1. Mg<sub>2</sub>ZnS<sub>3</sub> [Cc, no. 9]: ML-r²SCAN+rVV10 r2SCAN-BTE orientationally averaged lattice thermal conductivity at room temperature in the isotopically pure limit 13.5 W/m·K